Machine-learning estimates, not calculations

Formula  Space group  System  Method  Remark  Result
α-quartz SiO2  -  Li_Si-K_i complex  surrogate HSE06  -  energy released by the reaction Li_Si(-2) + K_i(+1) → Li_Si–K_i(-1) 3.29 eV
monoclinic HfO2  -  Y on Hf's site next to a vacancy of Hf  ML-predicted HSE06  -  binding energy associated with Y_Hf(-1) + v_Hf(-2) → Y_Hf–v_Hf(-3) 0.09 eV
SiC  F-43m  Cr interstitial carrying total charge +2, 3C  surrogate r2SCAN  -  migration barrier 3.21 eV
wurtzite GaN  -  B occupying one Ga site as a nearest neighbour of one Cl atom in an interstitial position  ML-estimated HSE06  shallow levels aren't counted  distance of the 0/-1 level below the conduction band 0.35 eV
m-ZrO2  -  nearest-neighbor pair of Mg in place of one Zr atom and Ag at a Zr site  ML-HSE06  -  neutral complex dissociation energy 0.99 eV
monoclinic Ga2O3  -  interstitial C next to interstitial Ga  ML-HSE06  -  binding energy (positive if they attract) (Fermi level at mid-gap) -0.72 eV